Machine-learning estimates, not calculations

## P4/mmm SrNb4O6(001) on P3121 BaZnO2(10-12)
ML-r2SCAN+rVV10 results
remark: this method failed a lab check: work of separation
work of separation: 1.5 J/m²

## P63/mmc Ti2AlN(0001) on P-6m2 WN(0001)
ML-r2SCAN+rVV10 results
work of separation: 7.7 J/m²

## hexagonal rhenium(0001) covered by cubic nickel monoaluminide (111)
ML-r2SCAN+rVV10 results
work of separation: 4.2 J/m²

## titanium dioxide (112) [I4$_{1}$/amd] covered by orthorhombic dicesium trisulfide (010)
ML-r2SCAN+rVV10 results
work of separation: 0.4 J/m²

## calcium(111) coating on disilicon dinitride oxide (010)
ML-r2SCAN+rVV10 results
remark: this method failed its lab check
work of separation: 2.5 J/m²

## Pm-3m HoHg(110) on Fm-3m NbN(100)
ML-r2SCAN+rVV10 results
work of separation: 2.3 J/m²

## Pnnm NiSb2(010) on Fm-3m LuS(100)
ML-r2SCAN+rVV10 results
work of separation: 1.4 J/m²

## cubic cadmium fluoride (110) covered by cubic LaPd$_{3}$(100)
ML-r2SCAN+rVV10 results
remark: this method failed a lab check: work of separation
work of separation: 2 J/m²

## hexagonal nickel antimonide (10$\bar{1}$0) covered by tetragonal iron platinum (100)
ML-r2SCAN+rVV10 results
work of separation: 2.6 J/m²

## trigonal CaCd$_{2}$P$_{2}$(0001) covered by orthorhombic germanium selenide (001)
ML-r2SCAN+rVV10 results
work of separation: 0.4 J/m²

## Fm-3m DyH2(111) on Fm-3m SrCl2(111)
ML-r2SCAN+rVV10 results
remark: this method failed a lab check: work of separation
work of separation: 0.3 J/m²

## R-3c LaCuO3(01-12) on F-43m GaN(110)
ML-r2SCAN+rVV10 results
remark: this method failed a lab check: work of separation
work of separation: 2.1 J/m²